At the ML-DFT-r2SCAN level, amorphous La43Ti29Nb28 oxide (remark: a learned potential made the glass) shows a total dielectric constant (electronic + ionic) of 24.1.
At the ML-r2SCAN+rVV10 level, Hg4H8N10O4 in P21/c shows an effective mass of electrons of 1.14 m_0.